Estimates for ideal, clean interfaces

We ran surrogate r2SCAN+rVV10 on P-3m1 Er2O2Se(01-11) on P212121 Ag2SiO3(011) and found that its work of separation per unit area is 1.1 J/m^2.

We ran surrogate r2SCAN+rVV10 on Im-3m Na (110) deposited on I-42m V3S (101) and found that its work of separation per unit area is 1.14 J/m^2.

We ran surrogate r2SCAN+rVV10 on R-3 Pd20Te7(01-12) on Pnma Ir2Si(100) and found that its work of separation per unit area is 3.32 J/m^2.

We ran surrogate r2SCAN+rVV10 on Im-3m V (110) deposited on Pnma Ni2Ge (001) and found that its work of separation per unit area is 4.92 J/m^2.

We ran surrogate r2SCAN+rVV10 on P-3m1 PtSe2 (0001) deposited on Fm-3m NbN (100) and found that its work of separation per unit area is 1.21 J/m^2.

We ran surrogate r2SCAN+rVV10 on P4/nmm TmOI(001) on Pnma Sr2Sn(001) and found that its work of separation per unit area is 0.58 J/m^2.

When a W (110) coating on SiC (11−20) (4H type) is calculated with surrogate r2SCAN+rVV10 (remark: this method failed its lab check), the interface separation energy is 4.27 J/m^2.

We ran surrogate r2SCAN+rVV10 on Fd-3m YIr2 (110) deposited on Pm-3m Cu3Au (110) and found that its work of separation per unit area is 4.16 J/m^2.

When Pm-3m TmAu (100) deposited on P-3m1 Ta2C (0001) is calculated with surrogate r2SCAN+rVV10, the work of separation per unit area is 3.71 J/m^2.

We ran surrogate r2SCAN+rVV10 on I4/mcm Nb5Si3 (101) deposited on C2/m TaSb2 (001) and found that its work of separation per unit area is 3.94 J/m^2.

When Pnnm InS (010) deposited on R-3c NdAlO3 (10-11) is calculated with surrogate r2SCAN+rVV10, the work of separation per unit area is 0.76 J/m^2.

We ran surrogate r2SCAN+rVV10 on Fm-3m GdSb(100) on I-42m Ag2BaGeS4(001) (remark: this method failed a lab check: work of separation) and found that its work of separation per unit area is 0.93 J/m^2.

When Fm-3m CdF2 (110) deposited on P42/mnm TiO2 (100) is calculated with surrogate r2SCAN+rVV10, the work of separation per unit area is 0.81 J/m^2.

We ran surrogate r2SCAN+rVV10 on Fm-3m NbC (100) deposited on P42/mnm RuO2 (101) and found that its work of separation per unit area is 1.74 J/m^2.

When Fd-3m Bi2Ru2O7 (111) deposited on P4/nmm BiOF (001) is calculated with surrogate r2SCAN+rVV10 (remark: this method failed a lab check: work of separation), the work of separation per unit area is 0.74 J/m^2.

We ran surrogate r2SCAN+rVV10 on Im-3m W(100) on I4/mcm Zr2Si(001) and found that its work of separation per unit area is 5.22 J/m^2.

We ran surrogate r2SCAN+rVV10 on P63/mmc MoSe2 (0001) deposited on R-3m RbTbSe2 (0001) and found that its work of separation per unit area is 0.27 J/m^2.

When P42/nmc ZrO2 (101) deposited on Fd-3m MgRh2O4 (111) is calculated with surrogate r2SCAN+rVV10, the work of separation per unit area is 1.44 J/m^2.

We ran surrogate r2SCAN+rVV10 on Fm-3m Co2MnAl(100) on Cmcm YGe3(010) and found that its work of separation per unit area is 4.07 J/m^2.

When Fm-3m Th(100) on Fm-3m LaS(100) is calculated with surrogate r2SCAN+rVV10, the work of separation per unit area is 1.24 J/m^2.

When Fm-3m MgS (100) deposited on Fm-3m CrN (100) is calculated with surrogate r2SCAN+rVV10, the work of separation per unit area is 0.58 J/m^2.

We ran surrogate r2SCAN+rVV10 on P6422 TaSi2 (10-10) deposited on Fm-3m BaS (100) (remark: this method failed a lab check: work of separation) and found that its work of separation per unit area is 1.08 J/m^2.

We ran surrogate r2SCAN+rVV10 on a Cd (0001) coating on orthorhombic perovskite-type LaGaO3 (120) (remark: this method failed a lab check: a work of adhesion's change between two substrates) and found that its interface separation energy is 0.6 J/m^2.

When Fd-3m Ge (111) deposited on Pnma SrZnO2 (001) is calculated with surrogate r2SCAN+rVV10, the work of separation per unit area is 1.48 J/m^2.